Estimated by a model fitted to DFT

orthorhombic ScSi (010) grown on cementite-type Cr3C (010) | ML-predicted r²SCAN+rVV10 | work of separation 3.6 J/m²
cubic LaPb3 (100) grown on hexagonal MoN (10-10) | ML-predicted r²SCAN+rVV10 | work of separation 1.92 J/m²
L12 HfIr3 (100) grown on β-Mo2N (101) | ML-predicted r²SCAN+rVV10 | work of separation 5.73 J/m²
orthorhombic Fe3C (110) grown on tetragonal Sn (110) | ML-predicted r²SCAN+rVV10 | work of separation 2.11 J/m²
wurtz-kesterite Ag2ZnSiS4 (010) grown on hexagonal ZnS (10-10) | ML-predicted r²SCAN+rVV10 | work of separation 0.59 J/m²
tetragonal Pd4Se (100) grown on orthorhombic MgB7 (001) | ML-predicted r²SCAN+rVV10 (remark: this method failed a lab check: work of separation) | work of separation 3.92 J/m²
trigonal MgCl2 (0001) grown on orthorhombic InBr (010) | ML-predicted r²SCAN+rVV10 | work of separation 0.2 J/m²
Pnma IrGe(011) on P63/mmc Nb2AlC(0001) | ML-predicted r²SCAN+rVV10 | work of separation 4.39 J/m²
orthorhombic perovskite NaMgF3 (010) grown on cubic CaO (100) | ML-predicted r²SCAN+rVV10 | work of separation 0.7 J/m²
interface between Ga (010) and Al-terminated Ti2AlN (0001) | ML-predicted r²SCAN+rVV10 (remark: this method has passed no lab check, and failed one on pairs that react) | work of separation 1.96 J/m²
interface between Sn (100) and Al-terminated Nb2AlC (0001) | ML-predicted r²SCAN+rVV10 (remark: this method has passed no lab check, and failed one on pairs that react) | work of separation 1.84 J/m²
P-6m2 TaN(10-11) on P-3m1 La2O2S(0001) | ML-predicted r²SCAN+rVV10 (remark: this method failed a lab check: work of separation) | work of separation 2.15 J/m²
Fm-3m Al(111) on Pmmn CrSBr(001) | ML-predicted r²SCAN+rVV10 (remark: this method failed a lab check: work of separation) | work of separation 0.24 J/m²
R-3m RbLaSe2(11-20) on I4/mmm KrF2(101) | ML-predicted r²SCAN+rVV10 | work of separation 2.12 J/m²
fcc Pd (100) grown on orthorhombic NbB (010) | ML-predicted r²SCAN+rVV10 | work of separation 4.99 J/m²
P42/n Hf3Ge(100) on I4/mcm Mo2B(001) | ML-predicted r²SCAN+rVV10 | work of separation 4.31 J/m²